Surrogate-model predictions for possibly hypothetical materials (not first-principles results).

PtSb(10-10) (P6_3/mmc)/SiC2N4(100) (Pn-3m) interface by ML-r2SCAN+rVV10 with HSE06 band edges (remark: this method failed a lab check) -> electron barrier 3.5 eV
RuO2(101) (P4_2/mnm)/K3Sb(10-11) (P6_3/mmc) interface by ML-r2SCAN+rVV10 with HSE06 band edges (remark: this method failed a lab check) -> electron barrier 0.3 eV
LaB6(111) (Pm-3m)/KBr(100) (Fm-3m) interface by ML-r2SCAN+rVV10 with HSE06 band edges (remark: this method failed a lab check) -> electron barrier 2.1 eV
VB2(10-12) (P6/mmm)/BaTiO3(11-20) (R3m) interface by ML-r2SCAN+rVV10 with HSE06 band edges (remark: this method failed a lab check) -> electron barrier 0.3 eV
Ti3Al(0001) (P6_3/mmc)/CdS(110) (F-43m) interface by ML-r2SCAN+rVV10 with HSE06 band edges (remark: this method failed a lab check) -> electron barrier -0.2 eV
TiC(100) (Fm-3m)/Pb2ZrTiO6(100) (I4mm) [perovskite (110)] interface by ML-r2SCAN+rVV10 with HSE06 band edges (remark: this method failed a lab check) -> electron barrier 1.3 eV
AlB2(10-12) (P6/mmm)/BP(111)A (F-43m) interface, fit 3 by ML-r2SCAN+rVV10 with HSE06 band edges (remark: this method failed a lab check) -> electron barrier 1.2 eV
Sc2C(0001) (P-3m1)/CdS(111)A (F-43m) interface by ML-r2SCAN+rVV10 with HSE06 band edges (remark: this method failed a lab check) -> electron barrier 0.0 eV
P-31m Ta2N(0001) on P21/c ZnAs2(010) by ML-r2SCAN+rVV10 with HSE06 band edges (remark: this method failed a lab check) -> electron barrier 0.5 eV
Mo2N(001) (I4_1/amd)/Rb2HgO2(001) (I4/mmm) interface by ML-r2SCAN+rVV10 with HSE06 band edges (remark: this method failed a lab check) -> electron barrier 2.1 eV
Bi(0001) (R-3m)/BaTe2(101) (I4/mcm) interface by ML-r2SCAN+rVV10 with HSE06 band edges (remark: this method failed a lab check) -> electron barrier 0.7 eV
Pm-3m PrB6(111) on F-43m DyNiSb(110) by ML-r2SCAN+rVV10 with HSE06 band edges (remark: this method failed a lab check; 4f levels left out) -> electron barrier 0.2 eV
Th(100) (Fm-3m)/PrOCl(001) (P4/nmm) interface by ML-r2SCAN+rVV10 with HSE06 band edges (remark: this method failed a lab check; 4f levels left out) -> electron barrier 1.2 eV
Pd2B(110) (Pnnm)/GeS(100) (Pnma) interface by ML-r2SCAN+rVV10 with HSE06 band edges (remark: this method failed a lab check) -> electron barrier 0.8 eV
Ni3S2(10-11) (R32)/SrTiO3(100) (Pm-3m) interface by ML-r2SCAN+rVV10 with HSE06 band edges (remark: this method failed a lab check) -> electron barrier 0.6 eV
I4/mmm WSi2(110) on P-3m1 BaMg2Sb2(0001) by ML-r2SCAN+rVV10 with HSE06 band edges (remark: this method failed a lab check) -> electron barrier 0.4 eV